Learned estimates of DFT results for possibly hypothetical materials.

We ran ML-r2SCAN+rVV10 on a silver(100)/aluminum antimonide (110) stack and found that its shortest distance across is 2.60 Å.